Sc2HfS5 (scandium hafnium sulfide) in Pnma, #62 / ML-HSE06 / estimated lowest direct bandgap 1.99 eV
Sc-Ir-Ga compound Sc5IrGa4 in P4/mmm, #123 / ML-r2SCAN / min(E_non-FM) − EFM -1 meV per magnetic atom
K2Sr2US6 (potassium strontium uranium sulfide) in C2/m, #12 / ML-r²SCAN+rVV10 / E_CB2 − E_CB1 0.24 eV
ZrTaSi2C2 in P4mm / ML-r2SCAN / σ_abs/V for a small spherical nanoparticle in water at λ = 700–1350 nm 6.88 μm²/μm³
Ca-Pd-Cu compound Ca3Pd3Cu in Cmcm, #63 / ML-r2SCAN / unscreened intraband plasma energy 3.74 eV
SrNd2O4 (strontium neodymium oxide) in Pnma, #62 / ML-HSE06 (remark: 4f levels left out) / estimated lowest direct bandgap 4.85 eV
GdHBrCl in P-3m1, #164 / ML-r²SCAN+rVV10 shifted to the HSE06 gap / refractive index perpendicular to the c axis at 589 nm 2.05
HfNi6Si (hafnium nickel silicide) in P4/mmm, #123 / ML-r2SCAN / imaginary part of the dielectric constant due to interband transitions at 5 eV 9.7
Na2Sr5Re2GeN10 in P-1 / ML-r2SCAN / E_CB2 − E_CB1 0.18 eV
Yb-Mg-Rh compound YbMgRh in Pnma, #62 / ML-r2SCAN / imaginary part of the dielectric constant due to interband transitions at 5 eV 3.53
Mg2TeS in I-42d, #122, V(S)^× / ML-r²SCAN+rVV10 / total magnetic moment change ΔM upon vacancy formation -0.001 μ_B
Zr4Cu3Bi8 in P-4m2 / ML-r²SCAN+rVV10 / imaginary part of the dielectric constant due to interband transitions at 1 eV 29.2